Q: What does ML-r2SCAN meta-GGA give for Ni3S8 (space group R-3)?
A: The E_form is -0.31 eV per atom.

Q: What does ML-r2SCAN meta-GGA give for rhombohedral GaZn₃Ti₂ (space group R3, No. 146)?
A: The E_form is -0.30 eV per atom.